Surrogate-model predictions

crystal	space group	case	method	remark	result
4H-SiC	P6₃mc	complex formed by a silicon antisite on the carbon site and a vacancy on the silicon sublattice	ML-hybrid DFT (HSE06)	shallow levels aren't counted	(3+/2+) charge transition level above the VBM 0.02 eV
diamond cubic Si	Fd-3m	Pt on Si's site next to interstitial Cr	estimated hybrid DFT (HSE06)	-	Eb (energy cost of separating the pair) for EF at the VBM 0.41 eV